Estimates from a network trained on simulations for known or invented materials

an ML model of a dielectric-dependent hybrid + SOC run on LaSc0.5Lu0.5O3/SrSn0.25Ti0.75O3 on Sr0.5Pb0.5TiO3(001) (remark: this method failed a lab check) finished: ΔEv (LaSc₀.₅Lu₀.₅O₃ relative to SrSn₀.₂₅Ti₀.₇₅O₃) = 0.4 eV